Machine-learning estimates, not calculations

I4/mmm SnF4(001) on P42/mnm GeO2(100) was studied in ML-predicted r2SCAN+rVV10, where its work of separation W_sep equals 0.17 J/m². Within ML-predicted r2SCAN+rVV10, P-6m2 NbN(10-12) on F-43m ScPtSb(110) (remark: this method failed a lab check: work of separation) is found to have a work of separation W_sep of 2.69 J/m². Within ML-predicted r2SCAN+rVV10, a hexagonal CdS (11-20)/HfGeO4 (001) stack is found to have a work of separation W_sep of 0.6 J/m². a Rh (110)/Rb2S (111) stack was studied in ML-predicted r2SCAN+rVV10 (remark: this method failed a lab check: work of separation), where its work of separation W_sep equals 0.87 J/m². an Ag (111)/Mg4Nb2O9 (0001) stack was studied in ML-predicted r2SCAN+rVV10 (remark: this method failed a lab check: work of separation), where its work of separation W_sep equals 0.8 J/m². Within ML-predicted r2SCAN+rVV10, a MoP (10-11)/Nb21S8 (100) stack is found to have a work of separation W_sep of 3.78 J/m². a Ru (10-10)/ThCu2P2 (0001) stack was studied in ML-predicted r2SCAN+rVV10 (remark: this method failed a lab check: work of separation), where its work of separation W_sep equals 3.02 J/m². Bi(0001) on C-ended Ti3AlC(111) (antiperovskite structure) was studied in ML-predicted r2SCAN+rVV10 (remark: this method has passed no lab check, and failed one on pairs that react), where its work of separation W_sep equals 1.11 J/m².